Surrogate-model predictions

With ML-estimated r2SCAN+rVV10, we obtain for the Li (111) (Im-3m)/TaN (11-20) (P-6m2) interface a W_sep of 2.6 J m⁻².